Surrogate-model predictions

| Formula | Symmetry | Case | Method | Result |
|---|---|---|---|---|
| SiC | F-43m | C-site Ba with an adjacent C vacancy, q = 0, 3C | ML-estimated HSE06 | migration barrier 5.18 eV |
| zinc-blende ZnSe | - | +1 state of Ta in interstitial configuration | estimated r2SCAN | diffusion barrier 1.16 eV |